Machine-learning estimates, not calculations

When Li(110) with a TiC(100) overlayer is calculated with ML-r2SCAN+rVV10, the work of separation is 1.81 J/m².

We ran ML-r2SCAN+rVV10 on Al(111) on N-ended Ti3AlN(111) (antiperovskite structure) (remark: this method has passed no lab check, and failed one on pairs that react) and found that its work of separation is 2.26 J/m².